TaRu2Te6 (C2/m), (100) surface
functional: ML-r²SCAN+rVV10
surface energy σ: 0.27 J/m²

I-42d CuAlTe2(001) on F-43m BeSe(100)
functional: ML-r²SCAN+rVV10 with HSE06 band edges
valence band discontinuity ΔEv (positive if higher in CuAlTe2): 0.90 eV

Mg9In4Ag2Pt3 (P-62m)
functional: ML-r²SCAN
B0: 72 GPa

Au(111) on Y2O3(110) (bixbyite structure)
functional: ML-r²SCAN+rVV10
remark: this method failed a lab check
ideal work of separation (W_sep): 0.98 J/m²

Ba2SnO4 (I4/mmm), interstitial Cl atom, optimal growth conditions for forming the defect
functional: ML-r²SCAN with HSE06 band edges
remark: further charges may be stable
defect formation energy with EF halfway between the VBM and CBM: 4.21 eV

ZrO2–Ir3Ag interface
functional: ML-r²SCAN
remark: a learned potential made the glass
unrelaxed work of separation: 1.18 J/m²

MoFe2Pt3 (P4/mmm), interstitial Pt (Pt(i)) diffusion, path: the easiest
functional: ML-r²SCAN on a learned potential's paths
barrier height for migration: 0.66 eV

CaBeSiO4 (Cmcm)
functional: ML-r²SCAN
ion-clamped dielectric constant (r²SCAN): 2.91

Zn12CuSn3Pt12 (I4/mmm), (001) face
functional: ML-r²SCAN
E_vac − EF: 4.45 eV

ZrN (Fm-3m), (100) face
functional: ML-RPBE
energy of hydrogen adsorption with the revised Perdew–Burke–Ernzerhof (RPBE) functional: -0.08 eV

amorphous As52Se48
functional: ML-r²SCAN+rVV10
remark: a learned potential made the glass
Young modulus: 16.2 GPa

In0.1875Ga0.8125As/Ge on Si0.59Ge0.41(001)
functional: ML-HSE06+SOC
remark: this method failed a lab check
valence band discontinuity ΔEv (positive if higher in In0.1875Ga0.8125As): -0.48 eV

a-Sc35.6Al8.3O36.4N19.6
functional: ML-HSE
remark: a learned potential made the glass
predicted band gap including tail states: 3.64 eV

Tl in Ta at 650 K
functional: ML-r²SCAN
ΔG_seg at grain boundaries: -0.52 eV

Ba7Sn(BO3)6 (R-3)
functional: ML-r²SCAN
electron effective mass m*: 0.73 m0

Zr2ReTl (Fm-3m), (111) face
functional: ML-GGA-PBEsol
E_vac − EF: 3.97 eV

Rh(111) on SnO2-ended BaSnO3(001) (cubic perovskite structure)
functional: ML-r²SCAN+rVV10 with HSE06 band edges
Schottky barrier height for electrons: 0.33 eV

a-Se-Si-Ge-S (21 at.% Si, 9 at.% Ge and 7 at.% S, balance Se)
functional: ML-r²SCAN with HSE06's shift
remark: a learned potential made the glass; this method failed a lab check
predicted Tauc band gap: 1.99 eV

CsThRu4Si4 (P4/mmm), (001) face
functional: ML-r²SCAN+rVV10
E_vac − EF: 1.42 eV

BeSiTe3 (Pnma), (010) face
functional: an ML model of the study of adsorption in HSE06+D4 (starting from r²SCAN+rVV10's structures)
E_ads of CO (HSE06+D4): -0.51 eV

P4/mmm MnPt(001) on Cmc21 Si2N2O(110)
functional: ML-r²SCAN+rVV10 with HSE06 band edges
remark: this method failed a lab check
Schottky barrier height for electrons: 3.83 eV

CsAg2BiS3 (P21/c)
functional: ML-r²SCAN+rVV10
mh: 1.19 m0

SrIn3Bi3 (P21/m)
functional: ML-r²SCAN+rVV10
Drude plasma frequency: 3.51 eV

amorphous Sn54Ni37Ga9 oxide
functional: ML-r²SCAN+rVV10
remark: a learned potential made the glass
mass density: 6.30 g/cm3

ordered Ga0.5Al0.5Sb (P-4m2), Ga-on-Al antisite, optimal growth conditions for forming the defect
functional: ML-r²SCAN+rVV10 with HSE06 band edges
remark: further charges may be stable
defect formation energy with EF halfway between the VBM and CBM: -0.02 eV

AcOF (P4/nmm), (101) face
functional: ML-r²SCAN
ionization potential: 5.30 eV

Ta3Fe3Ni4Ag4Ge4 (C2/m)
functional: ML-r²SCAN
Drude plasma frequency: 2.24 eV

amorphous Si79Mg21 oxynitride with 32% N
functional: ML-r²SCAN+rVV10
remark: a learned potential made the glass
formation energy: -2.30 eV/atom

Ge10H10FN2O2V (C2/c)
functional: ML-r²SCAN+rVV10
electron effective mass m*: 4.4 m0

ML WSSe (Se side down) in contact with Rh(111)
functional: ML-r²SCAN+rVV10 with HSE06 band edges
remark: this method failed a lab check
Schottky barrier height for electrons: 1.14 eV

AlSiPo (R-3m), (0001) face
functional: ML-r²SCAN+rVV10
surface energy σ: 0.12 J/m²

junction between ZnSe and Al0.625Ga0.375As on a (001) GaAs substrate
functional: ML-HSE06+SOC
remark: this method failed a lab check
conduction band discontinuity ΔEc (positive if higher in Al0.625Ga0.375As): 0.31 eV